InCuO2 [P63/mmc], hydrogen interstitial | ML-r2SCAN with HSE06 band edges (remark: further charges may be stable) | (+1/0) CTL above the VBM: 0.98 eV
TaRuSb [F-43m], Te on Sb's site | ML-DD-RSH-CAM (remark: further charges may be stable) | (+1/0) CTL above the VBM: 1.21 eV
Ba3As14 [P21/c], S on As's site | ML-r2SCAN+rVV10 with HSE06 band edges (remark: further charges may be stable) | (+1/0) CTL above the VBM: 1.02 eV
ZnBeSi2P4 [I-4], germanium substituting for phosphorus | ML-r2SCAN with HSE06 band edges (remark: further charges may be stable) | (+1/0) CTL above the VBM: 0.25 eV
AuNa5P2 [P63/mmc], rhodium substituting for gold | ML-HSE06 (remark: further charges may be stable) | (+1/0) CTL above the VBM: 0.20 eV
Al2Ag2Te3S [C2], titanium substituting for aluminum | ML-HSE06 (remark: further charges may be stable) | (+1/0) CTL above the VBM: 0.44 eV
InZnAgSe3 [Cm], aluminum substituting for zinc | ML-DD-RSH-CAM (remark: further charges may be stable) | (+1/0) CTL above the VBM: 1.33 eV
BaTiO3 [P-1], interstitial barium | ML-HSE06 (remark: further charges may be stable) | (+1/0) CTL above the VBM: 4.82 eV
AlCsP2Se2S5 [C2], gadolinium substituting for phosphorus | ML-HSE06 (remark: further charges may be stable; 4f levels left out) | (+1/0) CTL above the VBM: 0.65 eV
CuPtSbS3 [Fmm2], Pt on Sb's site | ML-HSE06 (remark: further charges may be stable) | (+1/0) CTL above the VBM: 0.19 eV
Zn2Si2SbAs3 [C2], Al on Zn's site | ML-r2SCAN with HSE06 band edges (remark: further charges may be stable) | (+1/0) CTL above the VBM: 1.37 eV
AuLaBaTeSe2 [Cmcm], strontium substituting for gold | ML-r2SCAN+rVV10 with HSE06 band edges (remark: further charges may be stable) | (+1/0) CTL above the VBM: 1.69 eV